{"compound": "SrPdPtSn2", "space_group": "Cm, No. 8", "method": "ML-DFT-r2SCAN", "stiffness matrix element C11 [GPa]": 116}
{"compound": "C7H4O2ClK", "space_group": "P-1", "method": "ML-r2SCAN+rVV10", "stiffness matrix element C11 [GPa]": 24}